# Properties predicted by machine learning for real and hypothetical materials (not first-principles results)

ML-r2SCAN+U shifted to the HSE06 gap run on Ba2CuUO6 (space group Fm-3m) finished: onset of direct absorption at 1 per μm = 3.62 eV
ML-r2SCAN+rVV10 shifted to the HSE06 gap run on MgLuNaGeSe₄ (space group #5) finished: onset of direct absorption at 1 per μm = 2.40 eV
ML-r2SCAN shifted to the HSE06 gap run on Nd₂OSF₂ (space group #176) finished: onset of direct absorption at 1 per μm = 4.40 eV
ML-r2SCAN shifted to the HSE06 gap+SOC run on Cs₁₀SbAs₃I₃Br (space group #64) finished: onset of direct absorption at 1 per μm = 1.59 eV
ML-r2SCAN+U shifted to the HSE06 gap run on K₂UBr₅ (potassium uranium bromide) (space group #62) finished: onset of direct absorption at 1 per μm = 3.22 eV
ML-r2SCAN+rVV10 shifted to the HSE06 gap run on Na₂CdSnS₄ (sodium cadmium tin sulfide) (space group #82) finished: onset of direct absorption at 1 per μm = 3.08 eV
ML-r2SCAN+U shifted to the HSE06 gap run on Ge2Fe3VO8 (space group C2/m) finished: onset of direct absorption at 1 per μm = 1.81 eV
ML-r2SCAN+U shifted to the HSE06 gap run on ZnScF5 (space group P21/c) finished: onset of direct absorption at 1 per μm = 8.23 eV